Estimated by a model fitted to DFT

1. Fm-3m BaF2(111) on F-43m ZnS(111)A: ML-r2SCAN+rVV10 work of separation per unit area 0.5 J/m^2
2. Pm-3m ScPd3(100) on Fm-3m HoTe(100): ML-r2SCAN+rVV10 work of separation per unit area 2.4 J/m^2
3. vanadium aluminum carbide (0001) with a ruthenium aluminide (100) overlayer: ML-r2SCAN+rVV10 work of separation per unit area 6.2 J/m^2
4. zirconium pentatelluride (010) with a platinum ditelluride (0001) overlayer: ML-r2SCAN+rVV10 work of separation per unit area 0.3 J/m^2
5. magnesium(0001) with an iridium monosilicide (101) overlayer: ML-r2SCAN+rVV10 work of separation per unit area 2.2 J/m^2
6. Fd-3m Ti2C(111) on P63/mmc Cr2AlC(0001): ML-r2SCAN+rVV10 work of separation per unit area 5.5 J/m^2
7. magnesium chloride (0001) with a magnesium(0001) overlayer: ML-r2SCAN+rVV10 (remark: this method failed a lab check: work of separation) work of separation per unit area 0.1 J/m^2
8. TaRu(111) with a chromium(111) overlayer: ML-r2SCAN+rVV10 work of separation per unit area 4.4 J/m^2